Estimated by a model fitted to DFT

{"compound": "AlN", "system": "mobile interstitial P in the +1 charge state, wurtzite", "method": "surrogate r2SCAN", "migration enthalpy [eV]": 1.22}